# A fitted model's guesses for real and hypothetical materials

We ran ML-r2SCAN meta-GGA on NpGaTa2 (space group C2/m) and found that its shear modulus μ is 58 GPa.
When Al2PdZn (space group Fm-3m) is calculated with ML-DFT-LDA, the shear modulus μ is 29 GPa.
When In8TiSc21N9 (space group R3m) is calculated with ML-r2SCAN meta-GGA, the shear modulus μ is 73 GPa.
We ran ML-r2SCAN meta-GGA on Ir2Mn6HfSr7O24 (space group Cm) and found that its shear modulus μ is 81 GPa.
When Ba2CuIO6 (space group I4/mmm) is calculated with ML-r2SCAN meta-GGA, the shear modulus μ is 46 GPa.
When Sc6Mn4In3Ga2Cu (space group Pmmn) is calculated with ML-r2SCAN meta-GGA, the shear modulus μ is 48 GPa.
We ran ML-r2SCAN meta-GGA on Ti2WSi2 (space group C2/m) and found that its shear modulus μ is 98 GPa.
We ran ML-r2SCAN meta-GGA on Cd3O2F2 (space group P21/c) and found that its shear modulus μ is 28 GPa.